Estimates, from a fitted model

Columns: ML-estimated microhardness [GPa]; ML-estimated Young modulus [GPa]; ML-estimated volume per atom V₀ [Å³]; ML-estimated Debye temperature θ_D [K]; ML-estimated highest Raman-active frequency [cm^-1]
HfBCuVZr, 10, 200, 15.06, 359, 543
Mo₁₅Ga₂Se₁₉, 3.2, 51, 21.2, 200, 337
Mg3Zr3Pb8S18, 1.7, 68, 23.4, 234, 366
CaMg₂O₂, 5.3, 140, 13.74, 596, 511
cubic Ir₂Ho₂Ge₄B (space group Fm-3m, no. 225), 6.6, 150, 16.78, 277, 512
Ni₁.₆₉Co₀.₃₁B, 12, 280, 8.88, 539, 590
GaRh₅Mg₂B₂, 10, 240, 12.63, 418, 568
W₀.₇₈Zr₀.₂₂C, 22, 480, 10.86, 570, 745
IrAuGe, 4.3, 140, 15.95, 218, 247
SMn₂, 4.4, 140, 13.95, 395, 366
V0.69Nb0.31C (space group Fm-3m), 32, 480, 9.83, 890, 686
hexagonal Nb₂Al₀.₉Sn₀.₁C (space group P6₃/mmc, no. 194), 4.6, 280, 14.56, 534, 640
hexagonal molybdenum monocarbide (MoC) (space group P-6m2, no. 187), 23, 567, 10.24, 784, 618
TiCu₂O₄, 6.5, 140, 10.76, 451, 770
GeSi5H11N3, 2.3, 23, 13.71, 311, 2484
ScP₀.₉N₀.₁, 8, 170, 18.25, 522, 386